Surrogate-model predictions

surrogate r2SCAN+rVV10 run on Cmcm YSi(010) on F-43m LiAlGe(110) (remark: this method failed a lab check: work of separation) finished: work of separation (WoS) = 1.63 J/m2
surrogate r2SCAN+rVV10 run on Cmcm NiB(010) on P-62m Pt2Ge(10-11) finished: work of separation (WoS) = 3.19 J/m2
surrogate r2SCAN+rVV10 run on Ag2F(01-11) [P-3m1] grown on YPtSb(110) [F-43m] (remark: this method failed a lab check: work of separation) finished: work of separation (WoS) = 2.49 J/m2
surrogate r2SCAN+rVV10 run on I4/m Nb5Te4(100) on I4/mmm NbGa3(101) finished: work of separation (WoS) = 1.08 J/m2
surrogate r2SCAN+rVV10 run on Pm-3m YPd3(110) on Fm-3m Rb2SnCl6(110) (remark: this method failed a lab check: work of separation) finished: work of separation (WoS) = 1.54 J/m2
surrogate r2SCAN+rVV10 run on CuS2(110) [Pa-3] grown on LaYO3(100) [Pnma] (remark: this method failed a lab check: work of separation) finished: work of separation (WoS) = 1.24 J/m2
surrogate r2SCAN+rVV10 run on Pd3Te2(021) [Cmcm] grown on In(101) [I4/mmm] finished: work of separation (WoS) = 1.84 J/m2
surrogate r2SCAN+rVV10 run on YPt3(110) [Pm-3m] grown on CaSnO3(10-14) [R-3] (remark: this method failed a lab check: work of separation) finished: work of separation (WoS) = 1.97 J/m2